Estimates for ideal, clean interfaces

Crystal	Method	Remark	Result
film of PrMg(100) [Pm3̄m] on potassium magnesium fluoride (100) [Pm3̄m]	ML-predicted r2SCAN+rVV10	this method failed a lab check: work of separation	work of interfacial separation 1.31 J/m^2
film of K₂HgO₂(001) [I4/mmm] on yttrium nitride (100) [Fm3̄m]	ML-predicted r2SCAN+rVV10	-	work of interfacial separation 0.48 J/m^2
film of molybdenum dioxide (100) [P2₁/c] on scandium trialuminide (111) [Pm3̄m]	ML-predicted r2SCAN+rVV10	-	work of interfacial separation 2.29 J/m^2
film of gadolinium scandate (001) [Pnma] on strontium pyroniobate (010) [Cmc2₁]	ML-predicted r2SCAN+rVV10	-	work of interfacial separation 1.53 J/m^2
interface between titanium nitride (001) and TiAl-terminated Ti₃AlC(111) (antiperovskite type)	ML-predicted r2SCAN+rVV10	this method has passed no lab check, and failed one on pairs that react	work of separation (WoS) 2.69 J/m^2
P63/mmc InSe(0001) on F-43m GaP(110)	ML-predicted r2SCAN+rVV10	-	work of interfacial separation 0.2 J/m^2
film of Pt₃Si(110) [C2/m] on yttrium disilicide (001) [I4₁/amd]	ML-predicted r2SCAN+rVV10	-	work of interfacial separation 3.66 J/m^2
P4/mmm FePd(101) on R-3m NaLuS2(0001)	ML-predicted r2SCAN+rVV10	this method failed a lab check: work of separation	work of interfacial separation 0.62 J/m^2